Neural-network predictions for known or invented materials (not simulated directly):

Q: What does ML-DFT-r2SCAN give for ScHo3Pb4O14 (P21/m) (remark: 4f levels left out)?
A: The pressure coefficient of the band gap dE_g/dP is 22 meV/GPa.